Machine-learning estimates, not calculations

tetragonal Ta3B2(100)/orthorhombic KAuO2(011) interface by ML-r2SCAN+rVV10 (remark: this method failed a lab check: work of separation) => separation work 4.72 J m⁻²
orthorhombic Ir2Si(001)/tetragonal BiOCl(001) interface by ML-r2SCAN+rVV10 (remark: this method failed a lab check: work of separation) => separation work 0.52 J m⁻²